Estimates for ideal, clean interfaces

Within ML-predicted r²SCAN+rVV10, Fm-3m Rh(110) on Pnma TiSi(110) is found to have an ideal work of separation of 5.08 J/m^2.
Within ML-predicted r²SCAN+rVV10, SiC(111)A (F-43m) on CdS(110) (F-43m) is found to have an ideal work of separation of 1.73 J/m^2.
Within ML-predicted r²SCAN+rVV10, Ca3SiO(001) (Pnma) on Ge(110) (Fd-3m) is found to have an ideal work of separation of 1.79 J/m^2.
LaZn5(10-10) (P6/mmm) on Ti3AlC2(0001) (P63/mmc) was studied in ML-predicted r²SCAN+rVV10, where its ideal work of separation equals 3.46 J/m^2.
HgCdTe2(001) (P-4m2) [zincblende (100)] on LaBr3(11-20) (P63/m) was studied in ML-predicted r²SCAN+rVV10, where its ideal work of separation equals 0.21 J/m^2.
Within ML-predicted r²SCAN+rVV10, NaBiO3(0001) (R-3) on SnSe(100) (Pnma) is found to have an ideal work of separation of 0.4 J/m^2.
Within ML-predicted r²SCAN+rVV10, Al4C3(0001) (R-3m) on Nd2O3(0001) (P-3m1) is found to have an ideal work of separation of 1 J/m^2.
Fe3Al(100) (Fm-3m) on Hf3Al3C5(0001) (P63/mmc) was studied in ML-predicted r²SCAN+rVV10, where its ideal work of separation equals 3.34 J/m^2.